These calculated values have been blurred a little, so none is exact

Q: What does approximate HSE06 give for F on interstitial sites in the +1 charge state in HfO2 (monoclinic) (remark: The r2SCAN search in 96 sites also met a path whose top is at only about 1.8 eV; At the highest saddle the closed shell isn't the lowest electronic state; If the spin changes on the way, to 2 unpaired electrons, the barrier in r2SCAN could be as low as 1.86 eV; If the spin changes on the way, to 2 unpaired electrons, the barrier in HSE06 could be as low as 2.31 eV)?
A: The migration energy (within the (1 0 0) plane) is 2.91 eV.